According to ML-r2SCAN+rVV10, Ir(001) in contact with YPO4(100) (remark: this method failed a lab check) has an interfacial cleavage energy of 1.0 J m⁻².
According to ML-r2SCAN meta-GGA, a (100)-oriented TeSe2 surface (C2) has an E_vac − E_VBM of 5.3 eV.
According to ML-r2SCAN and r2SCAN+rVV10, RbNaZrCl6 (P-31c) has an optical dielectric constant of 2.6.
According to ML-r2SCAN+rVV10 with HSE06 band edges, a LaOCl(001) [P4/nmm]/Ba2BiSbO6(01-12) [R-3] heterostructure has a barrier height for holes going from LaOCl to Ba2BiSbO6 of -3.8 eV.
At the ML-r2SCAN meta-GGA level, FeSeF (P-6m2) (remark: without LO-TO splitting) shows a maximum zone-center phonon frequency (no LO-TO splitting) of 372 cm^-1.
According to ML-r2SCAN+rVV10, monolayer WS2 on As(01-12) has an energy per unit area to separate the interface into unrelaxed slabs of 0.4 J m⁻².
At the ML-r2SCAN+rVV10 level, Pm(0001) [P6_3/mmc] deposited on GaSi2O4(100) [Fd-3m] (remark: this method failed a lab check) shows a work of separation (WoS) of 3.0 J m⁻².
According to ML-r2SCAN meta-GGA, the (Si_Y + Y_Si) defect complex in Y8Fe3Si4B (P-6m2) (charge: 0) has an E_f (close antisite pair) of 3.3 eV.
At the ML model of the study of adsorption in HSE06+D4 (starting from r2SCAN's structures) level, a (130)-oriented BaNaAgS3 surface (Cmcm) shows a HSE06-D4 Ead of O of 1.7 eV.
According to ML-r2SCAN+rVV10 with HSE06 band edges, a substitutional boron impurity at the oxygen site in Pd(NO3)2 (palladium(II) nitrate) (P2_1/c) (remark: further charges may be stable) has a (0/-) defect level above the top of the valence band of 2.3 eV.
At the ML-r2SCAN and r2SCAN+rVV10 level, CsK7Si2Sn2S12 (C2/m) shows a static dielectric constant of 8.
At the ML-r2SCAN meta-GGA level, the dilute limit of P doping in Al (aluminum) (Fm-3m) shows an enthalpy of dissolution of the solute from its elemental form of 0.7 eV.